Calculated results with some random noise added

Compound & Space group & Case & Method & Remark & Result \\
\hline
bixbyite Y$_2$O$_3$ & - & Si-H pair (Si$_{\mathrm{Y}}$–H$_{\mathrm{i}}$) & approximate HSE & Si_Y–H_i(-2) has rearranged away from the named sites & E$_b$ for (Si$_{\mathrm{Y}}$-H$_{\mathrm{i}}$)$^{2-}$ formed from Si$_{\mathrm{Y}}^{1-}$ + H$_{\mathrm{i}}^{1-}$ (positive = bound) -0.08 eV \\
InGaZnO4 & P2/m & Si on Ga's site next to a vacancy of Ga, an ordered alloy & approximate HSE & the host may rearrange around Si_Ga–v_Ga(+1); Si_Ga–v_Ga can rearrange into a lower defect & transition level (1+/2−) above E$_v$ 0.97 eV \\
rhombohedral LaAlO$_3$ & No. 167 & F-Mg pair (F$_{\mathrm{O}}$–Mg$_{\mathrm{Al}}$) & approximate HSE & - & E$_b$ for (F$_{\mathrm{O}}$-Mg$_{\mathrm{Al}}$)$^{2+}$ formed from F$_{\mathrm{O}}^{1+}$ + Mg$_{\mathrm{Al}}^{1+}$ (positive = bound) 0.2 eV \\
cubic diamond (C) & - & nitrogen–vacancy centre (N$_{\mathrm{C}}$–V$_{\mathrm{C}}$) & approximate HSE & - & E$_b$ for (N$_{\mathrm{C}}$-V$_{\mathrm{C}}$)$^{0}$ formed from N$_{\mathrm{C}}^{1+}$ + V$_{\mathrm{C}}^{1-}$ (positive = bound) 3.17 eV \\
GaN & - & Ge-P pair (Ge$_{\mathrm{Ga}}$–P$_{\mathrm{N}}$) & approximate HSE & - & E$_b$ for (Ge$_{\mathrm{Ga}}$-P$_{\mathrm{N}}$)$^{1+}$ formed from Ge$_{\mathrm{Ga}}^{1+}$ + P$_{\mathrm{N}}^{0}$ (positive = bound) -0.16 eV \\
GaP & F-43m & vanadium migration by the interstitial mechanism, zinc-blende, charge 0, unpaired electrons: 5 & approximate HSE & - & 3D migration barrier 0.74 eV \\
beta-Si$_3$N$_4$ & No. 176 & vacancy-O pair (V$_{\mathrm{Si}}$–O$_{\mathrm{i}}$) & approximate HSE & v_Si–O_i(+2) can rearrange into a lower defect; v_Si–O_i can rearrange into a lower defect & triple donor level (3+/2+) above E$_v$ 0.31 eV \\
wurtzite AlN & P63mc & Sc on Al's site next to a vacancy of N & approximate HSE & - & E$_b$ for (Sc$_{\mathrm{Al}}$-V$_{\mathrm{N}}$)$^{0}$ formed from Sc$_{\mathrm{Al}}^{0}$ + V$_{\mathrm{N}}^{0}$ (positive = bound) 1.09 eV \\